Estimates for ideal, clean interfaces

compound & functional & remark & work of separation [J/m²] \\
\hline
WSi2(101) on a Bi2Te3(0001) substrate & ML-r2SCAN+rVV10 & this method failed a lab check: work of separation & 0.5 \\
Ir(110) on a Mn3Ga(001) substrate & ML-r2SCAN+rVV10 & - & 5.2 \\